A fitted model's guesses for real and hypothetical materials (not first-principles results).

[ML-r2SCAN+rVV10] rhombohedral molybdenum disulfide (0001) covered by hexagonal aluminum nitride (101̄0) (remark: this method failed a lab check): work of separation W_sep = 0.51 J/m^2
[ML-r2SCAN+rVV10] monoclinic scandium tantalate (110) covered by orthorhombic barium metasilicate (001) (remark: this method failed a lab check): work of separation W_sep = 1.17 J/m^2
[ML-r2SCAN+rVV10] AuCu3-type TmIn₃(111) covered by bcc radium(110) (remark: this method failed a lab check): work of separation W_sep = 1.14 J/m^2
[ML-r2SCAN+rVV10] Cmcm YSi(010) on F-43m GaAs(110), fit 4 (remark: this method failed a lab check): work of separation W_sep = 1.44 J/m^2
[ML-r2SCAN+rVV10] P4/nmm WO3(001) on Fd-3m C(100), fit 4 (remark: this method failed a lab check): work of separation W_sep = 1.53 J/m^2
[ML-r2SCAN+rVV10] hexagonal cadmium sulfide (0001)A covered by antifluorite potassium telluride (111), coincidence cell 2 (remark: this method failed a lab check): work of separation W_sep = 0.66 J/m^2
[ML-r2SCAN+rVV10] perovskite calcium stannate (001) covered by cubic cesium lead chloride (110) (remark: this method failed a lab check): work of separation W_sep = 0.91 J/m^2
[ML-r2SCAN+rVV10] orthorhombic lead(II) oxide (100) covered by tetragonal tin(100) (remark: this method failed a lab check): work of separation W_sep = 0.39 J/m^2
[ML-r2SCAN+rVV10] tetragonal PZT 50/50 (110) [perovskite (100)] covered by M-LiTa₃O₈(110) (remark: this method failed a lab check): work of separation W_sep = 1.47 J/m^2
[ML-r2SCAN+rVV10] face-centered cubic silver(100) covered by tetragonal yttrium disilicide (103) (remark: this method failed a lab check): work of separation W_sep = 1.78 J/m^2
[ML-r2SCAN+rVV10] α-SrTa₂O₆(001) covered by hexagonal zinc oxide (101̄0) (remark: this method failed a lab check): work of separation W_sep = 1.41 J/m^2
[ML-r2SCAN+rVV10] cubic aluminum phosphide (100) covered by 1:2 ordered perovskite barium magnesium niobate (101̄2) (remark: this method failed a lab check): work of separation W_sep = 1.65 J/m^2
[ML-r2SCAN+rVV10] trigonal magnesium chloride (0001) covered by paraelectric barium aluminate (0001) (remark: this method failed a lab check): work of separation W_sep = 0.26 J/m^2
[ML-r2SCAN+rVV10] P21/m V2O5(001) on P21/m ZrSe3(001) (remark: this method failed a lab check): work of separation W_sep = 0.25 J/m^2
[ML-r2SCAN+rVV10] Fm-3m TiN(100) on Pnma LaRhO3(110) (remark: this method failed a lab check): work of separation W_sep = 2.46 J/m^2
[ML-r2SCAN+rVV10] cubic strontium selenide (100) covered by orthorhombic lanthanum indate (100) (remark: this method failed a lab check): work of separation W_sep = 0.78 J/m^2
[ML-r2SCAN+rVV10] P-62m Pd2Si(0001) on P-3m1 PdTe2(0001) (remark: this method failed a lab check): work of separation W_sep = 1.61 J/m^2
[ML-r2SCAN+rVV10] Fm-3m SrO(100) on P31c Si3N4(10-10) (remark: this method failed a lab check): work of separation W_sep = 2.26 J/m^2
[ML-r2SCAN+rVV10] P4mm PbTiO3(100) on P-1 Bi4O7(010) (remark: this method failed a lab check): work of separation W_sep = 1.08 J/m^2
[ML-r2SCAN+rVV10] cubic barium sulfide (100) covered by tetragonal germanium dioxide (110) (remark: this method failed a lab check): work of separation W_sep = 0.63 J/m^2
[ML-r2SCAN+rVV10] Pm-3m PbTiO3(100) on Pnma Ca2SiO4(100) (remark: this method failed a lab check): work of separation W_sep = 1.67 J/m^2
[ML-r2SCAN+rVV10] cubic trimolybdenum silicide (100) covered by cubic zinc aluminate (111) (remark: this method failed a lab check): work of separation W_sep = 3.50 J/m^2
[ML-r2SCAN+rVV10] orthorhombic thallium fluoride (100) covered by rhombohedral nickel carbide (011̄2) (remark: this method failed a lab check): work of separation W_sep = 1.11 J/m^2
[ML-r2SCAN+rVV10] orthorhombic potassium cuprate(III) (010) covered by hexagonal magnesium(0001) (remark: this method failed a lab check): work of separation W_sep = 0.36 J/m^2
[ML-r2SCAN+rVV10] SrHg₂N₂(101̄1) [P3̄m1] covered by orthorhombic calcium manganite (010), coincidence cell 2 (remark: this method failed a lab check): work of separation W_sep = 1.93 J/m^2
[ML-r2SCAN+rVV10] Pmmn Cu3Al(001) on Pm-3n V3Sn(100) (remark: this method failed a lab check): work of separation W_sep = 3.14 J/m^2
[ML-r2SCAN+rVV10] hexagonal zinc(0001) covered by B2 TiRe(100) (remark: this method failed a lab check): work of separation W_sep = 3.97 J/m^2
[ML-r2SCAN+rVV10] cubic zinc sulfide (110) covered by rhombohedral yttrium oxyfluoride (0001), coincidence cell 3 (remark: this method failed a lab check): work of separation W_sep = 0.46 J/m^2
[ML-r2SCAN+rVV10] trigonal thulium oxysulfide (0001) covered by cubic ruthenium aluminide (110) (remark: this method failed a lab check): work of separation W_sep = 1.44 J/m^2
[ML-r2SCAN+rVV10] P41212 SiO2(101) on Fm-3m Al(100) (remark: this method failed a lab check): work of separation W_sep = 1.99 J/m^2
[ML-r2SCAN+rVV10] fcc nickel(110) covered by cubic Laves phase ZrW₂(111), coincidence cell 2 (remark: this method failed a lab check): work of separation W_sep = 5.62 J/m^2
[ML-r2SCAN+rVV10] P-3m1 TiSe2(0001) on P4mm BaTiO3(100), fit 2 (remark: this method failed a lab check): work of separation W_sep = 0.46 J/m^2